Estimated by a model fitted to DFT

When a nearest-neighbor pair of sodium substituting for zirconium and a magnesium atom occupying a zirconium site in HfZrO4 in Pc (an ordered alloy) is calculated with ML-predicted HSE06, the binding energy (positive if they attract) (Mg_Zr(-2) + Na_Zr(-3) → Mg_Zr–Na_Zr(-5)) is -0.77 eV.
We ran surrogate HSE06 on the H_i defect and Lu at a site normally held by C side by side in diamond (C) (remark: shallow levels aren't counted) and found that its (+2/+1) level measured from the valence band maximum is 0.44 eV.
We ran estimated HSE06 on the interstitial As atom in the +3 charge state in orthorhombic Si2N2O and found that its migration barrier is 1.01 eV.
When substitutional Ni on the Ga sublattice next to a Li_i interstitial in β-Ga2O3 in C2/m is calculated with estimated HSE06 (remark: shallow levels aren't counted), the +2/+1 thermodynamic level below the CBM is 3.52 eV.
When the +1 state of interstitial K atoms in cubic BN is calculated with ML-estimated r2SCAN, the migration barrier is 1.85 eV.
When As(i), q = +1 in Al2O3 (θ-phase) is calculated with ML-predicted r2SCAN, the migration barrier is 0.47 eV.
When the O_i defect directly beside the Sr-on-In substitution in InGaZnO4 in P2/m (an ordered alloy) is calculated with surrogate HSE06 (remark: shallow levels aren't counted), the distance of the +1/0 level below the conduction band is 2.56 eV.
We ran ML-HSE06 on the C_O substitutional defect in the first coordination shell of Ag substituting for Hf in monoclinic HfO2 (remark: shallow levels aren't counted) and found that its transition level above valence band (0/-1) is 3.67 eV.
When the V_Ge defect paired with Zn substituting for Ge at nearest-neighbour distance in rutile GeO2 in P42/mnm is calculated with surrogate HSE06, the binding energy at E_F = the valence band's top is 1.64 eV.
We ran ML-r2SCAN on substitutional Fe on the Zn sublattice diffusing with a Zn vacancy, q = -1 in wurtzite ZnO and found that its diffusion barrier is 1.08 eV.
We ran ML-predicted HSE06 on gallium replacing a carbon atom paired with a sulfur atom occupying a carbon site in β-SiC (remark: shallow levels aren't counted) and found that its +2/+1 thermodynamic level (from VBM) is 0.44 eV.
We ran estimated HSE06 on the Au interstitial carrying total charge -1 in Si in Fd-3m (diamond-cubic) and found that its migration energy is 0.73 eV.
We ran surrogate HSE06 on Al on Si's site next to Sb on Si's site in β-Si3N4 in P63/m and found that its complex binding energy with E_F at the valence band's top is 0.09 eV.
We ran ML-estimated HSE06 on the Ga interstitial in charge state +1 in bixbyite In2O3 and found that its migration barrier is 1.05 eV.
We ran estimated HSE06 on the first-neighbour pair formed by interstitial Ni and Ge on the Zr sublattice in monoclinic ZrO2 (remark: shallow levels aren't counted) and found that its depth of the +3/+2 level below the CBM is 4.3 eV.
We ran surrogate HSE06 on the Li_Mo-Sr_Mo complex in 2H-MoS2 in P63/mmc (remark: shallow levels aren't counted) and found that its 0/-1 level relative to the VBM is 0.21 eV.
We ran estimated HSE06 on a vacancy left by a missing Si atom immediately neighbouring the Si vacancy in ZrSiO4 in I41/amd and found that its neutral binding energy is 1.27 eV.
We ran estimated HSE06 on N at an interstitial site directly beside Si on the Ge sublattice in diamond-cubic Ge and found that its fixed-charge binding energy for Si_Ge(0) + N_i(-1) → Si_Ge–N_i(-1) is 0.54 eV.
When F at an O site beside Cu replacing a Si atom in alpha-quartz SiO2 in P3221 is calculated with estimated HSE06 (remark: shallow levels aren't counted), the +1/0 level, VBM-referenced is 0.6 eV.
When one Cr atom in an interstitial position and Na at an interstitial site side by side in wurtzite AlN is calculated with ML-HSE06, the binding energy (positive if they attract) (Fermi level at the conduction band's bottom) is 1.23 eV.
When the nearest-neighbour configuration of the Se-on-N substitution and interstitial Mn in wurtzite GaN is calculated with surrogate HSE06, the binding energy for Se_N(+1) + Mn_i(+2) → Se_N–Mn_i(+3) is -1.21 eV.
We ran ML-HSE06 on Co at an interstitial site adjacent to the Lu-on-Zn substitution in zinc-blende ZnS and found that its binding energy (positive if they attract) (Lu_Zn(+1) + Co_i(+2) → Lu_Zn–Co_i(+3)) is -0.76 eV.
We ran ML-estimated HSE06 on a nearest-neighbor pair of Ta replacing a Sc atom and Si on the Sc site in cubic Sc2O3 in Ia-3 and found that its binding energy (positive if they attract) (between neutral defects) is 0.81 eV.
We ran ML-HSE06 on Ga at a site normally held by Y and F substituting for O on neighbouring sites in bixbyite Y2O3 and found that its binding energy at E_F = the conduction band's bottom is 0.07 eV.